Neural-network predictions for known or invented materials (not calculations):

[ML-r2SCAN meta-GGA] Ba2SrC6O6N6 (R-3): in-plane (ab) hole effective mass = 8.4 m_0
[ML-r2SCAN+U] Mn3W(AsO4)6 (R3): in-plane (ab) hole effective mass = 20.6 m_0